C2Cl8AsNO3 (space group P2_1)
functional: ML-r2SCAN+rVV10
energy spacing of the two uppermost valence bands: 0.00 eV

MgCa2O3 (space group C2/c)
functional: ML-DFT-r2SCAN
energy spacing of the two uppermost valence bands: 0.00 eV

Cs3Sb12Se2F51 (space group I4/m)
functional: ML-r2SCAN+rVV10
energy spacing of the two uppermost valence bands: 0.03 eV

KSrCl3 (space group P4/mbm)
functional: ML-r2SCAN+rVV10
energy spacing of the two uppermost valence bands: 0.00 eV

CsCuSe3 (space group C2/c)
functional: ML-r2SCAN+rVV10
energy spacing of the two uppermost valence bands: 0.08 eV

BeHgBr4 (space group C2/m)
functional: ML-r2SCAN+rVV10
energy spacing of the two uppermost valence bands: 0.02 eV

C11H18Cl2Hf4OPdS (space group P-1)
functional: ML-r2SCAN+rVV10
energy spacing of the two uppermost valence bands: 0.08 eV

Gd3KO2NBr3 (space group Fmmm)
functional: ML-r2SCAN+rVV10
energy spacing of the two uppermost valence bands: 0.24 eV

In2Zn3S6 (space group R3)
functional: ML-r2SCAN+rVV10
energy spacing of the two uppermost valence bands: 0.05 eV

CaMgSiO4 (calcium magnesium orthosilicate) (space group Pnma)
functional: ML-r2SCAN+rVV10
energy spacing of the two uppermost valence bands: 0.00 eV

AlBeK4Si4O12Cl (space group I-4)
functional: ML-DFT-r2SCAN
energy spacing of the two uppermost valence bands: 0.00 eV

C12H11PO7 (space group P-1)
functional: ML-r2SCAN+rVV10
energy spacing of the two uppermost valence bands: 0.06 eV

Rb4SiS4 (space group P4_2/nmc)
functional: ML-r2SCAN+rVV10
energy spacing of the two uppermost valence bands: 0.00 eV

K2ZrGd2O6 (space group P-3m1)
functional: ML-DFT-r2SCAN
energy spacing of the two uppermost valence bands: 0.00 eV

OH4Si2S (space group Pmc2_1)
functional: ML-r2SCAN+rVV10
energy spacing of the two uppermost valence bands: 0.01 eV

Ag6ClF5 (space group C2/m)
functional: ML-DFT-r2SCAN
energy spacing of the two uppermost valence bands: 0.02 eV

Bi3Ca6Sb (space group P2_1/c)
functional: ML-r2SCAN+rVV10
energy spacing of the two uppermost valence bands: 0.01 eV

C16H8F6O6S2 (space group P-1)
functional: ML-r2SCAN+rVV10
energy spacing of the two uppermost valence bands: 0.56 eV

NaBi2NbO6 (space group P21/c)
functional: ML-DFT-r2SCAN
energy spacing of the two uppermost valence bands: 0.00 eV

CsZrO3F (space group I4/mmm)
functional: ML-DFT-r2SCAN
energy spacing of the two uppermost valence bands: 0.01 eV

MgCsP (space group P4/nmm)
functional: ML-r2SCAN+rVV10
energy spacing of the two uppermost valence bands: 0.00 eV

Gd2C3O9 (space group I2_13)
functional: ML-DFT-r2SCAN
energy spacing of the two uppermost valence bands: 0.00 eV

Tl5S5Br (space group Pmn2_1)
functional: ML-r2SCAN+rVV10
energy spacing of the two uppermost valence bands: 0.00 eV

Sn2SiSe4 (space group P21/c)
functional: ML-r2SCAN+rVV10
energy spacing of the two uppermost valence bands: 0.01 eV

BaAsS2 (space group C2)
functional: ML-r2SCAN+rVV10
energy spacing of the two uppermost valence bands: 0.36 eV

MnAl2F8 (space group C2/m)
functional: ML-r2SCAN+rVV10
energy spacing of the two uppermost valence bands: 0.38 eV

LuRbCs2H6 (space group I4/m)
functional: ML-DFT-r2SCAN
energy spacing of the two uppermost valence bands: 0.12 eV

YLaIBr5 (space group Aem2)
functional: ML-r2SCAN+rVV10
energy spacing of the two uppermost valence bands: 0.13 eV

SrB2O4 (strontium metaborate) (space group R3c)
functional: ML-DFT-r2SCAN
energy spacing of the two uppermost valence bands: 0.00 eV

YbGeBr4 (space group C2/m)
functional: ML-r2SCAN+rVV10
energy spacing of the two uppermost valence bands: 0.00 eV

TlH2F10As (space group P2_1/c)
functional: ML-r2SCAN+rVV10
energy spacing of the two uppermost valence bands: 0.00 eV

C3H7KN8O4 (space group P-1)
functional: ML-r2SCAN+rVV10
energy spacing of the two uppermost valence bands: 0.03 eV